ML estimates for known or invented materials

compound	space group	system	theory	remark	result
Ba2WO4	No. 139	neutral oxygen-site vacancy (V_O), O-rich	ML-r2SCAN	-	defect formation energy 5.85 eV
La2SiO5(100)/Bi2O2Se(112) junction	-	-	ML-r2SCAN+rVV10	this method failed a lab check	ideal work of separation 0.92 J/m2
Al12S64Si17Te7 glass	-	-	ML-r2SCAN+rVV10	a learned potential made the glass	ΔE_form -0.63 eV/atom
Na2PtO2(001)/Ga4GeO8(20-1) junction	-	-	ML-r2SCAN+rVV10	this method failed a lab check	ideal work of separation 0.62 J/m2
AuIrGa3	No. 221	-	ML-r2SCAN	-	E_form -0.28 eV/atom
delafossite-type CuAlO2(01−12)–Pt(111) interface	-	-	ML-r2SCAN+rVV10 with HSE06 band edges	-	Schottky barrier to the conduction band 2.21 eV
CuNbO3	No. 161	hydrogen interstitial (H_i), in the growth that favours it most	ML-r2SCAN with HSE06 band edges	further charges may be stable	defect formation energy E^f for a mid-gap Fermi level 0.94 eV
MgCrCl4	I4/mcm	-	ML-r2SCAN+U	without LO-TO splitting	highest Γ-point phonon frequency 360 cm⁻¹